{"formula": "(101) Br4Li2Mg surface", "sg": "Imma", "xc": "ML-DFT (r2SCAN)", "ionization energy [eV]": 6.88}
{"formula": "Ge10Te3", "sg": "Im-3", "case": "(111) surface", "xc": "ML-r2SCAN+rVV10", "ionization energy [eV]": 4.86}
{"formula": "(011) Ba12Bi4O48Si3Te4Zr6 surface", "sg": "Immm", "xc": "ML-DFT (r2SCAN)", "ionization energy [eV]": 4.98}
{"formula": "(110) O6Sn2Ti surface", "sg": "P4_2/mnm", "xc": "ML-DFT (r2SCAN)", "ionization energy [eV]": 7.70}
{"formula": "RbInS2", "sg": "I4/mcm", "case": "(110) surface", "xc": "ML-DFT (r2SCAN)", "ionization energy [eV]": 3.67}
{"formula": "Y3ScO6", "sg": "Ibca", "case": "(111) surface", "xc": "ML-DFT (r2SCAN)", "ionization energy [eV]": 5.72}
{"formula": "(110) K2N12Na6Re3Tc surface", "sg": "C2/c", "xc": "ML-r2SCAN+rVV10", "ionization energy [eV]": 4.09}
{"formula": "SrScSiBO6", "sg": "P21/c", "case": "(010) surface", "xc": "ML-DFT (r2SCAN)", "ionization energy [eV]": 6.21}
{"formula": "MgBe3S4", "sg": "P-4m2", "case": "(114) surface", "xc": "ML-DFT (r2SCAN)", "ionization energy [eV]": 6.47}
{"formula": "(111) O4ScTa surface", "sg": "Cmmm", "xc": "ML-DFT (r2SCAN)", "ionization energy [eV]": 7.12}
{"formula": "(011) KSe4Tl3 surface", "sg": "P2/c", "xc": "ML-r2SCAN+rVV10", "ionization energy [eV]": 4.52}
{"formula": "(101) FHMgS surface", "sg": "Pnma", "xc": "ML-r2SCAN+rVV10", "ionization energy [eV]": 5.81}
{"formula": "(021) InK2LiP2 surface", "sg": "Ibam", "xc": "ML-DFT (r2SCAN)", "ionization energy [eV]": 3.34}
{"formula": "(10-12) BiO6SbZr surface", "sg": "P-31c", "xc": "ML-r2SCAN+rVV10", "ionization energy [eV]": 6.77}
{"formula": "(100) In2N4S8Se surface", "sg": "I-42m", "xc": "ML-r2SCAN+rVV10", "ionization energy [eV]": 6.02}
{"formula": "SnGe2TeSe4", "sg": "P-1", "case": "(001) surface", "xc": "ML-DFT (r2SCAN)", "ionization energy [eV]": 5.50}
{"formula": "(0001) In8Se4Te9Tl2 surface", "sg": "R-3c", "xc": "ML-r2SCAN+rVV10", "ionization energy [eV]": 5.39}
{"formula": "Ag2SiSe2S", "sg": "Cmc21", "case": "(100) surface", "xc": "ML-r2SCAN+rVV10", "ionization energy [eV]": 5.70}
{"formula": "(110) CdK2Te2 surface", "sg": "I-42d", "xc": "ML-r2SCAN+rVV10", "ionization energy [eV]": 4.29}
{"formula": "(011) AsRb3S2SeTe surface", "sg": "Pnma", "xc": "ML-DFT (r2SCAN)", "ionization energy [eV]": 4.75}
{"formula": "(10-10) AgCsLa2O4 surface", "sg": "P-31m", "xc": "ML-DFT (r2SCAN)", "ionization energy [eV]": 3.91}
{"formula": "(11-23) Bi2FeGaO6 surface", "sg": "R3", "xc": "ML-DFT (r2SCAN)", "ionization energy [eV]": 5.39}
{"formula": "(10-11) Ac2O13Si5Zn surface", "sg": "R-3", "xc": "ML-r2SCAN+U", "ionization energy [eV]": 5.94}
{"formula": "(201) F3Y surface", "sg": "Pnma", "xc": "ML-DFT (r2SCAN)", "ionization energy [eV]": 9.06}